Estimated by a model fitted to DFT

Task: estimate the estimated HSE06 hybrid DFT result for an iron–nitrogen defect pair (Fe_Hf–N_O) in m-hafnium oxide.
Answer: binding energy (positive if they attract) (Fermi level at the host's own trapped hole's level) 0.64 eV

Q: What does surrogate HSE06 hybrid DFT give for an arsenic–cobalt defect pair (As_Si–Co_i) in 4H-silicon carbide in #186?
A: The binding energy (positive if they attract) (between neutral defects) is 0.79 eV.

Task: estimate the ML-estimated HSE06 hybrid DFT result for a sulfur–tantalum defect pair (S_O–Ta_La) in rhombohedral lanthanum aluminate in #167.
Answer: binding energy (positive if they attract) (between neutral defects) 0.68 eV

Q: What does estimated HSE06 hybrid DFT give for an aluminum–aluminum defect pair (Al_Zn–Al_Zn) in zinc telluride (ZnTe) in #216?
A: The binding energy (positive if they attract) (between neutral defects) is -0.25 eV.

Q: What does surrogate HSE06 hybrid DFT give for a fluorine–carbon defect pair (F_O–C_i) in rutile germanium dioxide?
A: The binding energy (positive if they attract) (F_O(+1) + C_i(0) → F_O–C_i(+1)) is 0.67 eV.

Q: What does ML-HSE06 hybrid DFT give for a defect pair of a vanadium atom occupying a silicon lattice site and the germanium vacancy in zinc-blende SiGe (ordered alloy structure)?
A: The binding energy (positive if they attract) (between neutral defects) is 1.25 eV.

Q: What does estimated HSE06 hybrid DFT give for a fluorine–silicon defect pair (F_O–Si_Sr) in tetragonal strontium titanate in #140?
A: The binding energy (positive if they attract) (F_O(+1) + Si_Sr(0) → F_O–Si_Sr(+1)) is 0.11 eV.

Task: estimate the ML-estimated HSE06 hybrid DFT result for a fluorine–beryllium defect pair (F_N–Be_i) in alpha-gallium nitride.
Answer: binding energy (positive if they attract) (Fermi level at the valence band's top) -1.8 eV

Task: estimate the surrogate HSE06 hybrid DFT result for a defect pair of a beryllium atom occupying a lanthanum lattice site and the vanadium interstitial in hexagonal lanthanum oxide in #164.
Answer: binding energy (positive if they attract) (Be_La(0) + vanadium_i(+4) → Be_La–vanadium_i(+4)) 2.19 eV

Task: estimate the estimated HSE06 hybrid DFT result for F on O's site next to Mg on Sn's site in rutile SnO2 in P42/mnm.
Answer: binding energy (positive if they attract) (between neutral defects) 3.07 eV

Task: estimate the ML-estimated HSE06 hybrid DFT result for Sr on Zr's site next to interstitial Li in monoclinic ZrO2 in P21/c.
Answer: binding energy (positive if they attract) (Sr_Zr(0) + Li_i(+1) → Sr_Zr–Li_i(+1)) 0.34 eV

Q: What does ML-estimated HSE06 hybrid DFT give for a carbon–selenium defect pair (C_In–Se_As) in CuAu-type GaInAs2 (ordered alloy structure)?
A: The binding energy (positive if they attract) (between neutral defects) is 0.08 eV.

Q: What does ML-estimated HSE06 hybrid DFT give for Be on Al's site next to N on O's site in alpha-Al2O3 in R-3c?
A: The binding energy (positive if they attract) (between neutral defects) is 1.26 eV.

Q: What does ML-HSE06 hybrid DFT give for a nitrogen–antimony defect pair (N_F–Sb_Ca) in calcium fluoride (CaF2) in #225?
A: The binding energy (positive if they attract) (N_F(-2) + Sb_Ca(+1) → N_F–Sb_Ca(-1)) is 2.75 eV.

Q: What does surrogate HSE06 hybrid DFT give for a gallium–lanthanum defect pair (Ga_Zn–La_Zn) in zinc-blende ZnS?
A: The binding energy (positive if they attract) (Ga_Zn(+1) + La_Zn(+1) → Ga_Zn–La_Zn(+2)) is -0.24 eV.

Q: What does estimated HSE06 hybrid DFT give for a tin–carbon defect pair (Sn_Si–C_i) in beta-silicon nitride?
A: The binding energy (positive if they attract) (Sn_Si(0) + C_i(-1) → Sn_Si–C_i(-1)) is 0.63 eV.